{"formula": "Gd3RuO7", "sg": "P21212", "xc": "ML-r²SCAN+U", "hole eff. mass [m0]": 9.1}
{"formula": "MgZrSeS2", "sg": "R-3", "xc": "ML-r²SCAN+rVV10", "hole eff. mass [m0]": 0.77}
{"formula": "HgW2Te4", "sg": "R-3m", "xc": "ML-r²SCAN+rVV10", "hole eff. mass [m0]": 0.83}
{"formula": "MnV3O9", "sg": "Cc", "xc": "ML-r²SCAN+U", "hole eff. mass [m0]": 7.0}